GaSbSe (space group Pbam, no. 55) was studied in ML-HSE06+D3, where its estimated electronic band gap equals 1.6 eV.
Within ML-r²SCAN, PaScBr3Cl2F3 (space group P-1, no. 2) is found to have an E_form of -2.8 eV per atom.
Cs2CO3 (dicesium carbonate) (space group Pnma, no. 62) was studied in ML-r²SCAN, where its electron effective mass equals 0.6 m₀.
Within ML-r2SCAN+rVV10, the V_{Se}^0 defect in RhCoRbSe3 (space group P21/m, no. 11) (in the selenium-rich limit) is found to have a defect formation energy of 2.5 eV.
Within ML-r²SCAN, the (001) surface of O9Ni (space group P4/mmm) is found to have a work function φ of 5.5 eV.
a-HfSiO4 with an AlCa overlayer was studied in ML-r²SCAN (remark: a learned potential made the glass; this method failed a lab check), where its eWF equals 3.6 eV.
Within ML-r2SCAN with HSE06 band edges, the Ni_{Be} defect in BeAg2SiS4 (space group I-4, no. 82) (in the growth regime where the defect forms most readily) (remark: further charges may be stable) is found to have a defect formation energy at mid-gap of 0.2 eV.
Within ML-r2SCAN+rVV10, the InRh3Te2Ga3 (100) surface (space group P212121, no. 19) is found to have a specific surface energy of 1.1 J m⁻².
SnO5S (space group C2/c, no. 15) was studied in ML-HSE06, where its static dielectric constant equals 8.
Fm-3m Au(110) on Fm-3m Rb2PbCl6(110) was studied in ML-r2SCAN+rVV10 with HSE06 band edges (remark: this method failed a lab check), where its Schottky barrier to the conduction band equals 0.0 eV.
Within ML-r²SCAN, FeCo2Ga on top of InGaAs2(001) is found to have an energy per unit interface area of 1.8 J m⁻².
Within ML-r2SCAN+rVV10, Fd-3m LiZn(100) on P63mc AlN(11-20), fit 4 (remark: this method failed a lab check) is found to have a work of separation per unit area of 1.5 J m⁻².
Within ML-r²SCAN, the Tc2CoGd (013) surface (space group Cmcm, no. 63) is found to have an E_ad of F using r²SCAN of -2.3 eV.
Within ML-HSE06 with spin–orbit coupling, the junction between In0.3125Ga0.6875As0.25Sb0.75 and In0.1875Al0.8125As0.5Sb0.5 (substrate: GaSb(110)) (remark: this method failed a lab check) is found to have a VBO (In0.3125Ga0.6875As0.25Sb0.75 relative to In0.1875Al0.8125As0.5Sb0.5) of 0.5 eV.
Within ML-r2SCAN+rVV10 with HSE06 band edges, the LaOBr(001) (P4/nmm)/Sr2In2O5(100) (Ima2) heterojunction is found to have a VBO (LaOBr relative to Sr2In2O5) of -2.0 eV.
SrLaRhTiO6 (space group P21) was studied in ML-r2SCANh, where its E_form equals -2.9 eV per atom.
Sn2ZnF6 (space group P-3, no. 147) was studied in ML-HSE06, where its estimated electronic band gap equals 4.6 eV.
ZnAg2SiTe2S2 (space group Fmm2, no. 42) (temperature: 300) was studied in ML-r²SCAN, where its isotropic average of the lattice thermal conductivity tensor at room temperature without isotopic disorder (phonon Boltzmann equation, r2SCAN meta-GGA) equals 0.8 W/(m K).
AlAs0.9375Sb0.0625/Al0.25Ga0.75As0.375P0.625 on InP(110) was studied in ML-HSE06 with spin–orbit coupling (remark: this method failed a lab check), where its CBO (Al0.25Ga0.75As0.375P0.625 relative to AlAs0.9375Sb0.0625) equals -0.3 eV.
The Rh_{Nb} defect in NbTa3Li4O12 (space group R3, no. 146) was studied in an ML model of the study of a defect (r2SCAN, against HSE06's band edges) (remark: further charges may be stable), where its ΔE_f of the defect at midgap under optimal growth conditions for its formation equals 0.4 eV.
Nb2Ga2W (space group C2/m, no. 12) was studied in ML-PBEsol, where its bulk elastic modulus equals 191 GPa.
The V_{Li} defect in LiMn(CO3)(OH) (space group Pmn21, no. 31) was studied in ML-r2SCAN with HSE06 band edges (remark: further charges may be stable), where its (-/0) thermodynamic transition level above the valence band edge equals 1.5 eV.
Within ML-r2SCAN+rVV10, CdGa4P4Se (space group R3m) is found to have a shear elastic modulus of 44 GPa.
Within ML-r²SCAN, the Ir2Ti (11-1) surface (space group C2/m, no. 12) is found to have a work function φ of 4.5 eV.